Values estimated by a neural network (not calculations):

[ML-r2SCAN meta-GGA] Ag1 Ca2 Ge4 Ir1 (Amm2): bulk modulus B = 79 GPa